Neural-network predictions:

Calculations on monoclinic BaGe2Se3 (#6) (at 300 K) with ML-r2SCAN+rVV10 yield a phonon thermal diffusivity D_ph of 0.9 mm²/s.
With ML-r2SCAN+rVV10, we obtain for Ca2MgSbAs (Cmc21) (at 300 K) a phonon thermal diffusivity D_ph of 2.0 mm²/s.
With ML-r2SCAN+U, we obtain for Rb3U4O12 (R-3m) (at 300 K) a phonon thermal diffusivity D_ph of 1.8 mm²/s.
Calculations on trigonal LaAcO2Te (#156) (at 300 K) with ML-r2SCAN+rVV10 yield a phonon thermal diffusivity D_ph of 4 mm²/s.